Within ML-r2SCAN, tetragonal Sc3MgPt4 (space group #123) is found to have a ΔHf of -1.21 eV atom⁻¹.
Within ML-r2SCAN, Te dissolved in Ni at 600 K is found to have a Gibbs energy of GB segregation of -0.93 eV.
hexagonal RbInI2 (space group #194) was studied in ML-r²SCAN+rVV10, where its ΔHf equals -1.07 eV atom⁻¹.
Ir(001) on OsB2(210) (ruthenium diboride structure) was studied in ML-r²SCAN+rVV10 (remark: this method failed a lab check), where its ideal work of separation (W_sep) equals 4.50 J/m2.